Source of all values: a machine-learned model estimating the named method's output, not calculations or measurements. Some random noise has been added.

For a vacancy with three Sn on neighbouring lattice sites in Si (Fd-3m) after capturing one S atom in an interstitial position (remark: all defects neutral), the binding energy of the added interstitial expected from ML-HSE06 is 3.3 eV.
For reference, the ML-r2SCAN segregation energy (energy change on moving the dopant from inside the semiconductor to its most stable interface site) for a single Pd interstitial at the Er5Si3 (Mn5Si3 type)/Ge(111) interface (remark: an idealized interface) is -1.9 eV.
The ML-HSE06 value of the neutral-pair binding energy (positive when the pair is more stable than its separate neutral parts) for Ti at an interstitial site next to Ta at an interstitial site in zinc-blende GaAs is 0.9 eV.
Density functional theory with ML-HSE06 puts the interstitial detachment energy (cost of moving the added interstitial far from the cluster, all species neutral) for the defect in silicon made by adding interstitial O to a monovacancy with one Mg substituted in its first shell at 2.0 eV.
Evaluating the relaxed separation work for B-ended aluminium diboride-type ZrB2(0001) covered first with an amount of P equivalent to 1 ML and then with Bi(0001) (remark: this method has passed no lab check, and failed one on pairs that react) with ML-r2SCAN+rVV10 gives 1.0 J/m2.
For Zn occupying one Si site at the interface between IrO2 and SiGe(001) (remark: an idealized interface), the ML-r2SCAN interfacial segregation energy is -1.5 eV.
[ML-r2SCAN] The relaxed interfacial work of separation for an overlayer of CuPd(110) on tetragonal zirconia-type HfO2(101) with Mg at 0.86 monolayer coverage at the buried interface (remark: not checked against measurements) is 0.96 J/m².
When C on the Ge sublattice paired with Y at a site normally held by Ge at nearest-neighbour distance in rutile GeO2 is treated with ML-HSE06, the binding energy (neutral pair relative to its separate neutral parts, positive if bound) is about 0.9 eV.
